{"formula": "K4CuSi2O7", "sg": "P-1", "xc": "ML-r²SCAN + spin-orbit coupling", "valence-band spin-splitting strength αv [eV Å]": 0.0000}
{"formula": "Ac2O2Te", "sg": "P63/mmc", "xc": "ML-r²SCAN + spin-orbit coupling", "valence-band spin-splitting strength αv [eV Å]": 0.0000}
{"formula": "LiAlGeTe4", "sg": "I-4", "xc": "ML-r²SCAN + spin-orbit coupling", "valence-band spin-splitting strength αv [eV Å]": 0.2019}
{"formula": "ScAl14N15", "sg": "Cmc21", "xc": "ML-r²SCAN + spin-orbit coupling", "valence-band spin-splitting strength αv [eV Å]": 0.0642}
{"formula": "Sr3LuInSe6", "sg": "R-3c", "xc": "ML-r²SCAN + spin-orbit coupling", "valence-band spin-splitting strength αv [eV Å]": 0.0000}
{"formula": "YMgPuO6", "sg": "P-31c", "xc": "ML-r²SCAN + spin-orbit coupling", "valence-band spin-splitting strength αv [eV Å]": 0.0000}
{"formula": "KTaO5", "sg": "P21/c", "xc": "ML-r²SCAN + spin-orbit coupling", "valence-band spin-splitting strength αv [eV Å]": 0.0000}
{"formula": "Sn3Te3Se5", "sg": "P-1", "xc": "ML-r²SCAN + spin-orbit coupling", "valence-band spin-splitting strength αv [eV Å]": 0.0000}
{"formula": "Si6H8O5", "sg": "P2/c", "xc": "ML-r²SCAN + spin-orbit coupling", "valence-band spin-splitting strength αv [eV Å]": 0.0000}
{"formula": "TlAg2RhBr6", "sg": "R-3", "xc": "ML-r²SCAN + spin-orbit coupling", "valence-band spin-splitting strength αv [eV Å]": 0.0000}
{"formula": "Na2Si2O5", "sg": "I41", "xc": "ML-r²SCAN + spin-orbit coupling", "valence-band spin-splitting strength αv [eV Å]": 0.0447}
{"formula": "C9H14F2O2S2", "sg": "P-1", "xc": "ML-r²SCAN + spin-orbit coupling", "valence-band spin-splitting strength αv [eV Å]": 0.0000}